Machine-learning estimates, not calculations

Within ML-HSE06, the Li_i defect directly beside an extra Ni atom between lattice sites in monoclinic HfO2 (remark: shallow levels aren't counted) is found to have a +3/+2 level, VBM-referenced of 2.12 eV. A single B atom replacing Al next to an empty Al lattice site in α-Al2O3 [R-3c] was studied in ML-predicted HSE06 (remark: shallow levels aren't counted), where its transition level above valence band (+2/+1) equals 0.75 eV. A Ni_i interstitial beside C in place of one N atom in wurtzite GaN was studied in ML-estimated HSE06 (remark: shallow levels aren't counted), where its ε(0/-1) above the valence band maximum equals 2.54 eV.